Estimates, from a fitted model

ML-estimated bulk modulus [GPa]:
AgVS3 = 67
Fe2CoF4 (Fd-3m) = 100
Mn2RbO4 = 80
Co2.8Zn0.2Mo3N = 320
Au2CaS4 = 45
ordered In0.75Ga0.25Sb = 49
Sm2K5F11 = 34
Y2Al36Si9C (Cm) = 90
Mg0.65Mn0.35Se = 53
Nd2Na3I3O12 = 46
Hf0.3Zr0.7N = 240
Os3As = 290
Mn3Al2Si3Te12 = 30
SrPt3S4 = 100
C0.6N0.4NbO4 = 69
ZnTe2 = 47
Bi3Y = 53
ReGa2 = 150
HgLa2H8 = 48
ErMg2Bi2 = 44
Bi2HgO4 = 44
CaSe4O13 = 31
Bi2Te1.75S0.05Se1.14 = 40
cubic AgCu4Er (F-43m) = 120
Bi2Tl2As10Se3S16 = 25
Si4H10 = 6.4
HgSe0.6S0.4 = 56
Ir2Si3 = 210
FeCeO3 = 170
DyH = 66
ErP12Ru4 = 180
Co2.85Ni0.15Si = 220